Estimates, from a fitted model

compound | ML-estimated Debye temperature [K]
Ti₂AlC₀.₆N₀.₄ is 720
CuIr₂Te₃.₇₉S₀.₂₁ is 160
Ba₃InSb₃ is 170
Na₃NdSb₂ is 240
DyRu₄P₁₂ is 560
La₂Ce₃ is 130
Rb2HgI4 is 84
Rb₃SrI₅ is 110
K₂Ti₂Sb₂O is 190
GeGdPd0.7S0.3 is 260
DySc₀.₇₅Mg₀.₂₅ is 210
RbH₈BC₄OF₄ is 250
HoS₆ is 210
V₄N is 510
Ba₂NCl is 200
Mn0.91Ta0.09 is 420
YMg₂Ge₉ is 330
La₂Sn₂GeO₉ (C2/m) is 420
NbAl0.65Cu1.35 is 370
PtPd2Te2 is 200
EuAl₃ is 340
Ce₂Re₃Mo₅ is 240
NdCr₂Fe₆ is 350
Rh₀.₈₁₉Ru₀.₀₉₁Se₂ is 270